Estimates for ideal, clean interfaces

estimated r2SCAN+rVV10 gives a film of gold(111) on SnO2-terminated barium stannate (001) (remark: this method failed a lab check: a work of adhesion's change between two substrates) a work of separation of 0.99 J m⁻².
estimated r2SCAN+rVV10 predicts that NbRu(101) (P4/mmm) covered by nickel(II) sulfide (112̄0) (R3m) has a work of separation of 3.21 J m⁻².
estimated r2SCAN+rVV10 predicts that dinickel silicide (001) (Pnma) covered by titanium disilicide (010) (Cmcm) has a work of separation of 3.68 J m⁻².
estimated r2SCAN+rVV10 predicts that Im-3m W(100) on I-42m V3S(100) has a work of separation of 5.3 J m⁻².
estimated r2SCAN+rVV10 predicts that ThNi₂(0001) (P6/mmm) covered by aluminum(110) (Fm3̄m) has a work of separation of 3.8 J m⁻².
estimated r2SCAN+rVV10 gives tungsten disilicide (001) (I4/mmm) covered by molybdenum diphosphide (021) (Cmc2₁) a work of separation of 2.62 J m⁻².
estimated r2SCAN+rVV10 gives LiRhO₂(101̄4) (R3̄m) covered by gallium oxide (100) (C2/m) a work of separation of 2.5 J m⁻².
estimated r2SCAN+rVV10 predicts that P4/mmm TaRu(101) on I-42d AgGaS2(110) (remark: this method failed a lab check: work of separation) has a work of separation of 2.39 J m⁻².
estimated r2SCAN+rVV10 predicts that Pnma ZrPtGe(001) on P213 PtAl(111) has a work of separation of 3.77 J m⁻².
estimated r2SCAN+rVV10 gives SmRh(111) (Pm3̄m) covered by cobalt(101̄1) (P6₃/mmc) a work of separation of 3.28 J m⁻².
estimated r2SCAN+rVV10 predicts that CaZnF₄(001) (I4₁/a) covered by boron(112̄0) (R3̄m) has a work of separation of 1.45 J m⁻².
estimated r2SCAN+rVV10 gives ScPtSb(110) (F4̄3m) covered by InGaSb₂(100) (P4̄m2) [zincblende (110)] a work of separation of 1.8 J m⁻².
estimated r2SCAN+rVV10 gives magnesium ditelluride (100) (Pa3̄) covered by bismuth iridate (100) (Fd3̄m) (remark: this method failed a lab check: work of separation) a work of separation of 0.86 J m⁻².
estimated r2SCAN+rVV10 gives molybdenum disulfide (0001) (P6₃/mmc) covered by TiIr₃(111) (Pm3̄m) (remark: this method failed a lab check: work of separation) a work of separation of 1.93 J m⁻².
estimated r2SCAN+rVV10 predicts that platinum(II) sulfide (112) (P4₂/mmc) covered by tantalum hemicarbide (011̄1) (P3̄m1) (remark: this method failed a lab check: work of separation) has a work of separation of 2.96 J m⁻².
estimated r2SCAN+rVV10 predicts that CaIn₂P₂(0001) (P6₃/mmc) covered by niobium diarsenide (201̄) (C2/m) (remark: this method failed a lab check: work of separation) has a work of separation of 1.88 J m⁻².
estimated r2SCAN+rVV10 predicts that YMg(110) (Pm3̄m) covered by thulium(101̄0) (P6₃/mmc) has a work of separation of 1.96 J m⁻².
estimated r2SCAN+rVV10 predicts that ruthenium(101̄1) (P6₃/mmc) covered by TiGa₃(112) (I4/mmm) has a work of separation of 4.74 J m⁻².
estimated r2SCAN+rVV10 gives a film of thallium(0001) on vanadium nitride (001) (remark: this method has passed no lab check, and failed one on pairs that react) a work of separation of 0.89 J m⁻².
estimated r2SCAN+rVV10 gives tin dioxide (100) (P4₂/mnm) covered by silver iodide (110) (F4̄3m) a work of separation of 0.47 J m⁻².
estimated r2SCAN+rVV10 predicts that copper gallium sulfide (110) (I4̄2d) covered by Pd₃B(001) (Pnma) (remark: this method failed a lab check: work of separation) has a work of separation of 1.52 J m⁻².
estimated r2SCAN+rVV10 gives Na₄OI₂(001) (I4/mmm) covered by gold(I) bromide (001) (P4₂/ncm) a work of separation of 0.18 J m⁻².
estimated r2SCAN+rVV10 gives beryllium sulfide (110) (F4̄3m) covered by rubidium selenide (110) (Fm3̄m) a work of separation of 0.38 J m⁻².
estimated r2SCAN+rVV10 predicts that molybdenum dioxide (100) (P2₁/c) covered by LaRh₂(111) (Fd3̄m) has a work of separation of 2.06 J m⁻².